Surrogate-model predictions

Calculations on tetragonal Ti5Si4(001) deposited on tetragonal CaO2(001) with ML-estimated r2SCAN+rVV10 (remark: this method failed a lab check: work of separation) yield a work of separation W_sep of 6.69 J m⁻². With ML-estimated r2SCAN+rVV10, we obtain for fcc Ni(111) deposited on trigonal TiTe2(0001) a work of separation W_sep of 1.62 J m⁻². With ML-estimated r2SCAN+rVV10, we obtain for Cmce CoGe2(110) on R-3m CaUO4(01-12) (remark: this method failed a lab check: work of separation) a work of separation W_sep of 1.09 J m⁻². With ML-estimated r2SCAN+rVV10, we obtain for SiO2(101) [P41212] deposited on orthorhombic Si2N2O(010) a work of separation W_sep of 2.44 J m⁻². With ML-estimated r2SCAN+rVV10, we obtain for C2/m Pt3Si(11-1) on P21 Te2O5(10-1) (remark: this method failed a lab check: work of separation) a work of separation W_sep of 1.67 J m⁻². With ML-estimated r2SCAN+rVV10, we obtain for orthorhombic Hf3AlN(021) deposited on monoclinic MgGeO3(110) (remark: this method failed a lab check: work of separation) a work of separation W_sep of 1.94 J m⁻². Calculations on cubic FeRh(111) deposited on orthorhombic PtGe(001) with ML-estimated r2SCAN+rVV10 yield a work of separation W_sep of 3.08 J m⁻². With ML-estimated r2SCAN+rVV10, we obtain for bcc Ta(100) deposited on tetragonal WO3(001) (remark: this method failed a lab check: work of separation) a work of separation W_sep of 2.27 J m⁻².